Estimates for ideal, clean interfaces

{"compound": "Pbam Ru5Si3(100) on R-3m B13C2(01-12)", "method": "estimated r2SCAN+rVV10", "W_sep [J/m2]": 4.7}
{"compound": "NdCd(110) (Pm-3m)/YbHg(110) (Pm-3m) junction", "method": "estimated r2SCAN+rVV10", "W_sep [J/m2]": 2.04}
{"compound": "Fm-3m PaAs(100) on Fm-3m Th(111)", "method": "estimated r2SCAN+rVV10", "W_sep [J/m2]": 2.08}
{"compound": "B6O(01-12) (R-3m)/Bi2TeO6(010) (Cmce) junction", "method": "estimated r2SCAN+rVV10", "W_sep [J/m2]": 3.42}
{"compound": "Fm-3m PbSe(110) on Fm-3m KCl(110)", "method": "estimated r2SCAN+rVV10", "W_sep [J/m2]": 0.62}
{"compound": "Ti2GaN(10-10) (P63/mmc)/V5Si3(110) (I4/mcm) junction", "method": "estimated r2SCAN+rVV10", "W_sep [J/m2]": 2.54}
{"compound": "TaC(100) (Fm-3m)/BaAgP(10-10) (P63/mmc) junction", "method": "estimated r2SCAN+rVV10", "remark": "this method failed a lab check: work of separation", "W_sep [J/m2]": 0.9}
{"compound": "ThTe(111) (Pm-3m)/PtAl(110) (P213) junction", "method": "estimated r2SCAN+rVV10", "W_sep [J/m2]": 3.34}
{"compound": "Rb2TeCl6(111) (Fm-3m)/Mg3Nb6O11(0001) (P-3m1) junction", "method": "estimated r2SCAN+rVV10", "W_sep [J/m2]": 1.1}
{"compound": "Pt3Te4(0001) (R-3m)/Pd3Sn(110) (Pm-3m) junction", "method": "estimated r2SCAN+rVV10", "W_sep [J/m2]": 1.77}
{"compound": "LiAlGe(110) (F-43m)/SrAgP(0001) (P63/mmc) junction", "method": "estimated r2SCAN+rVV10", "W_sep [J/m2]": 1.35}
{"compound": "HoRh(110) (Pm-3m)/PdCoO2(01-12) (R-3m) junction", "method": "estimated r2SCAN+rVV10", "W_sep [J/m2]": 3.12}